Estimated by a model fitted to DFT

When P6_3/mmc Tb (10-10) with a Pm-3m TbZn (110) overlayer is calculated with ML-estimated r2SCAN+rVV10, the work per unit area to separate the interface into two free surfaces is 1.78 J m-2.

When Cmcm NaAlF4 (010) with a Pn-3m Cu2O (111) overlayer is calculated with ML-estimated r2SCAN+rVV10, the work per unit area to separate the interface into two free surfaces is 0.42 J m-2.

When Pm-3m TiTc(100) on P63/mmc Er(0001) is calculated with ML-estimated r2SCAN+rVV10, the work per unit area to separate the interface into two free surfaces is 4.14 J m-2.

We ran ML-estimated r2SCAN+rVV10 on R-3m Bi (0001) with a R-3 Pd20Te7 (11-20) overlayer and found that its work per unit area to separate the interface into two free surfaces is 1.08 J m-2.

When Pbcn Mo2C(101) on P-421m AgYTe2(100) is calculated with ML-estimated r2SCAN+rVV10 (remark: this method failed a lab check: work of separation), the work per unit area to separate the interface into two free surfaces is 1.95 J m-2.

When R-3m Pt3Te4(0001) on I4/mmm XeF2(101) is calculated with ML-estimated r2SCAN+rVV10 (remark: this method failed a lab check: work of separation), the work per unit area to separate the interface into two free surfaces is 0.21 J m-2.

We ran ML-estimated r2SCAN+rVV10 on P2_1/c PrCuS2 (001) with a F-43m BP (111)B overlayer and found that its work per unit area to separate the interface into two free surfaces is 1.15 J m-2.

When Tl (0001) deposited on TaB (101) (CrB type) is calculated with ML-estimated r2SCAN+rVV10 (remark: this method has passed no lab check, and failed one on pairs that react), the reversible work per unit area to separate the interface into two free surfaces is 1.76 J m-2.

We ran ML-estimated r2SCAN+rVV10 on P-6m2 WC (10-11) with a P-42_1c Pd4S (110) overlayer and found that its work per unit area to separate the interface into two free surfaces is 4.33 J m-2.

We ran ML-estimated r2SCAN+rVV10 on Cmcm Ta3N5 (110) with a Pm-3n Nb3Te (100) overlayer (remark: this method failed a lab check: work of separation) and found that its work per unit area to separate the interface into two free surfaces is 2.77 J m-2.

We ran ML-estimated r2SCAN+rVV10 on Im-3m W(110) on Fm-3m ErAs(100) and found that its work per unit area to separate the interface into two free surfaces is 2.59 J m-2.

When Fm-3m TbAs(100) on P63mc CdS(10-10) is calculated with ML-estimated r2SCAN+rVV10 (remark: this method failed a lab check: work of separation), the work per unit area to separate the interface into two free surfaces is 0.7 J m-2.

We ran ML-estimated r2SCAN+rVV10 on Fd-3m ZrMo2 (100) with a Pnma PdSi (011) overlayer and found that its work per unit area to separate the interface into two free surfaces is 4.36 J m-2.

We ran ML-estimated r2SCAN+rVV10 on Fd-3m La2Sn2O7 (100) with an I4_1/a CaWO4 (001) overlayer and found that its work per unit area to separate the interface into two free surfaces is 0.85 J m-2.

We ran ML-estimated r2SCAN+rVV10 on P-3m1 NiTe2(0001) on P-4m2 InGaSb2(100) [zincblende (110)] (remark: this method failed a lab check: work of separation) and found that its work per unit area to separate the interface into two free surfaces is 0.39 J m-2.

When R-3m Sb2Te3 (0001) with a C2/m TaTe2 (20-1) overlayer is calculated with ML-estimated r2SCAN+rVV10 (remark: this method failed a lab check: work of separation), the work per unit area to separate the interface into two free surfaces is 0.29 J m-2.